amorphous Cu<sub>53</sub>P<sub>35</sub>Y<sub>12</sub> by ML-r²SCAN (remark: a learned potential made the glass) → material density 5.97 g cm⁻³
amorphous Al<sub>0.93</sub>Y<sub>0.07</sub>O<sub>1.5</sub> by ML-r2SCAN+rVV10 (remark: a learned potential made the glass) → material density 3.35 g cm⁻³
amorphous B<sub>38</sub>Ta<sub>49</sub>Zr<sub>13</sub> by ML-r²SCAN (remark: a learned potential made the glass) → material density 12.19 g cm⁻³
amorphous Ni78Y22 oxide by ML-r2SCAN+rVV10 (remark: a learned potential made the glass) → material density 5.59 g cm⁻³
amorphous Ni<sub>17</sub>Pt<sub>7</sub>W<sub>76</sub> by ML-r²SCAN (remark: a learned potential made the glass) → material density 16.65 g cm⁻³
amorphous B<sub>10</sub>Co<sub>45</sub>Fe<sub>45</sub> by ML-r²SCAN (remark: a learned potential made the glass) → material density 8.03 g cm⁻³
amorphous Al<sub>0.51</sub>W<sub>0.49</sub>O<sub>2.235</sub> by ML-r2SCAN+rVV10 (remark: a learned potential made the glass) → material density 4.76 g cm⁻³
amorphous Si<sub>0.64</sub>Zr<sub>0.24</sub>Nb<sub>0.12</sub>O<sub>2.06</sub> by ML-r2SCAN+rVV10 (remark: a learned potential made the glass) → material density 3.14 g cm⁻³
amorphous Ti47Nb29Si24 oxide by ML-r2SCAN+rVV10 (remark: a learned potential made the glass) → material density 3.63 g cm⁻³
amorphous As33Si38Ge29 by ML-r2SCAN+rVV10 (remark: a learned potential made the glass) → material density 4.35 g cm⁻³
amorphous In37La26Lu19Si18 oxide by ML-r2SCAN+rVV10 (remark: a learned potential made the glass) → material density 6.46 g cm⁻³
amorphous Ge21Te7Se30S42 by ML-r2SCAN+rVV10 (remark: a learned potential made the glass) → material density 3.42 g cm⁻³
amorphous Zn<sub>0.59</sub>Mg<sub>0.26</sub>Si<sub>0.15</sub>O<sub>1.15</sub> by ML-r2SCAN+rVV10 (remark: a learned potential made the glass) → material density 4.33 g cm⁻³
amorphous Si62Zr27Hf6Al5 oxide by ML-r2SCAN+rVV10 (remark: a learned potential made the glass) → material density 3.41 g cm⁻³
amorphous B57Co34Hf9 by ML-r²SCAN (remark: a learned potential made the glass) → material density 8.22 g cm⁻³
amorphous Pt<sub>59</sub>Zr<sub>41</sub> by ML-r²SCAN (remark: a learned potential made the glass) → material density 12.30 g cm⁻³
amorphous Mo77Y23 oxynitride with 32% N by ML-r2SCAN+rVV10 (remark: a learned potential made the glass) → material density 5.56 g cm⁻³
amorphous Ta<sub>0.83</sub>Sc<sub>0.17</sub>O<sub>x</sub>N<sub>y</sub> (N/(N+O) = 0.26) by ML-r2SCAN+rVV10 (remark: a learned potential made the glass) → material density 7.89 g cm⁻³
amorphous Se<sub>32</sub>Te<sub>57</sub>Zn<sub>11</sub> by ML-r2SCAN+rVV10 (remark: a learned potential made the glass) → material density 5.32 g cm⁻³
amorphous Hf25Te23S19Se33 by ML-r2SCAN+rVV10 (remark: a learned potential made the glass) → material density 6.51 g cm⁻³
amorphous Si<sub>0.45</sub>Zr<sub>0.38</sub>B<sub>0.17</sub>O<sub>1.915</sub> by ML-r2SCAN+rVV10 (remark: a learned potential made the glass) → material density 3.37 g cm⁻³
amorphous P16.1Ta7.9Ga4.9Sc1.5O69.6 by ML-r2SCAN+rVV10 (remark: a learned potential made the glass) → material density 4.16 g cm⁻³
amorphous Si67Ta25B8 oxide by ML-r2SCAN+rVV10 (remark: a learned potential made the glass) → material density 3.59 g cm⁻³
amorphous Si<sub>0.65</sub>B<sub>0.22</sub>Sr<sub>0.13</sub>O<sub>1.76</sub> by ML-r2SCAN+rVV10 (remark: a learned potential made the glass) → material density 2.52 g cm⁻³